Output of a DFT surrogate (not calculations).

We ran ML-r2SCAN on triclinic Ba-Sr-Ca compound Ba2Sr2Ca3 (space group #2) and found that its shear modulus is 6.2 GPa.